According to ML-r2SCAN+rVV10, single-layer Sb2Te3 on a Sn(100) electrode has a unrelaxed work of separation of 0.44 J/m².

At the ML-DFT (r2SCAN) level, NiSc6O3N4 (R3) shows an energy of formation of -2.51 eV per atom.

According to an ML model of the study of adsorption in HSE06 (starting from r2SCAN+rVV10's structures), the (102) surface plane of Cs6InAs3 (P21/m) has an adsorption energy of O by HSE06 of 0.11 eV.

According to ML-DFT (r2SCAN), Ca4HfN4 (C2/m) has a mean electron mass of 0.45 electron masses.